Properties predicted by machine learning for possibly hypothetical materials (not first-principles results)

Calculations on Ag2 Au5 Pt2 (P-1, #2) with ML-DFT (r2SCAN) yield an interband ε2 (1.25 eV) of 20.

Calculations on Ir2 La6 Rh1 Se1 (R3, #146) with ML-DFT (r2SCAN) yield an interband ε2 (1.25 eV) of 21.

Calculations on Ga3 In3 Si8 (Immm, #71) with ML-DFT (r2SCAN) yield an interband ε2 (1.25 eV) of 46.

Calculations on Zr4Mo7Si6 (Im-3m) with ML-DFT (r2SCAN) yield an interband ε2 (1.25 eV) of 33.

With ML-DFT (r2SCAN), we obtain for Ba16In3CoSb2 (P3) an interband ε2 (1.25 eV) of 18.

With ML-DFT (r2SCAN), we obtain for Ca1 Ge2 Ir1 (Cmcm, #63) an interband ε2 (1.25 eV) of 20.

With ML-DFT (r2SCAN), we obtain for YMgCuNi (P21) an interband ε2 (1.25 eV) of 27.

Calculations on Co2 Nb1 W1 (Fm-3m, #225) with ML-DFT (r2SCAN) yield an interband ε2 (1.25 eV) of 23.

Calculations on As4 Au1 Ni2 (R-3m, #166) with ML-DFT (r2SCAN) yield an interband ε2 (1.25 eV) of 36.

Calculations on Hf1 Rh4 Zn3 (R-3m, #166) with ML-DFT (r2SCAN) yield an interband ε2 (1.25 eV) of 22.

With ML-DFT (r2SCAN), we obtain for Al2 Ga2 La1 (Ibam, #72) an interband ε2 (1.25 eV) of 36.

Calculations on Al3 Ca8 (P-1, #2) with ML-DFT (r2SCAN) yield an interband ε2 (1.25 eV) of 29.

With ML-DFT (r2SCAN), we obtain for Nd1 Os1 Si3 (I4mm, #107) an interband ε2 (1.25 eV) of 26.

With ML-DFT (r2SCAN), we obtain for Pd2InTe (R-3m) an interband ε2 (1.25 eV) of 21.

Calculations on Al1 Cu1 Lu1 (P-62m, #189) with ML-DFT (r2SCAN) yield an interband ε2 (1.25 eV) of 26.

With ML-DFT (r2SCAN), we obtain for Ta8AlIn2 (Immm) an interband ε2 (1.25 eV) of 32.